# Neural-network predictions for known or invented materials (not calculations)

We ran ML-hybrid DFT (HSE06) on ScZnS₂F (P-4) and found that its formation energy is -2.1 eV/atom.
When Dy₂Zr₃Ge₂Si (Cmcm) is calculated with ML-DFT (r2SCAN), the formation energy is -0.9 eV/atom.
When CaTl2Sb (P4/mmm) is calculated with ML-r2SCAN+rVV10, the formation energy is -0.5 eV/atom.
We ran ML-DFT (r2SCAN) on SrCa11Mg2In3 (P21/m) and found that its formation energy is -0.2 eV/atom.
We ran ML-r2SCAN+rVV10 on Sn₂BeMgAs₄ (I-4) and found that its formation energy is -0.3 eV/atom.
We ran ML-r2SCAN+rVV10 on ZrAg₂Rb₂S₄ (C222) and found that its formation energy is -1.2 eV/atom.
We ran ML-DFT (r2SCAN) on Li₃PO₄ (lithium orthophosphate) (P-43m) and found that its formation energy is -2.5 eV/atom.
We ran ML-DFT (r2SCAN) on Pd8Sb2Te (C2/m) and found that its formation energy is -0.4 eV/atom.